Properties predicted by machine learning for materials that may not exist (not first-principles results):

ML-r²SCAN+rVV10 run on film of tetragonal Ba2ZrS4 (001) on orthorhombic AlGaN2 (100) [wurtzite (11-20)] finished: minimum atom–atom distance between film and substrate = 2.35 angstrom
ML-r²SCAN run on Zn2Au2MgY [P-3m1, no. 164] finished: D(EF) = 0.440 per eV per atom